Estimated by a model fitted to DFT

Calculations on Bi on Ge's site next to a vacancy of Ge in diamond-cubic Ge (space group Fd-3m) with estimated HSE06 hybrid DFT (remark: shallow levels aren't counted) yield a (2-/3-) charge transition level above the VBM of 0.6 eV.
With estimated HSE06 hybrid DFT, we obtain for the chlorine–carbon complex (Clᵢ–Cᵢ) in AlN (aluminum nitride) (remark: shallow levels aren't counted) an acceptor ionization energy (0/-) of 3.24 eV.